{"formula": "BaAgP", "sg": "P63/mmc", "case": "Ag on Ba's site, in the growth that favours it most", "xc": "ML-r2SCAN with HSE06 band edges", "remark": "further charges may be stable", "formation energy with Fermi level in mid gap [eV]": 0.9}